Rough figures, taken from calculations and perturbed at random

- wurtzite BeO (P63mc), B on Be's site next to F on O's site: approximate DFT-HSE06 (remark: B_Be–F_O(-3) can rearrange into a lower defect; B_Be–F_O(-4) can rearrange into a lower defect; B_Be–F_O(-4) may not be converged; B_Be–F_O can rearrange into a lower defect) (−3/−4) transition level below the conduction band 0.67 eV
- alpha-Al2O3 (R-3c), Si on Al's site next to a vacancy of Al: approximate DFT-HSE06 (remark: Si_Al–v_Al can rearrange into a lower defect) (+1/0) donor level above the valence band 1.32 eV
- CdTe (cadmium telluride), interstitial bromine diffusion, charge state +1: approximate DFT-r2SCAN E_m (3D) 0.93 eV
- hexagonal La2O3 (P-3m1), N on O's site next to a vacancy of O: approximate DFT-HSE06 (remark: N_O–v_O(+7) has rearranged away from the named sites; N_O–v_O(+7) may not be converged; N_O–v_O(+6) has rearranged away from the named sites; N_O–v_O(+6) may not be converged; a level of N_O–v_O may be missing) (+7/+6) transition level above the valence band 1.14 eV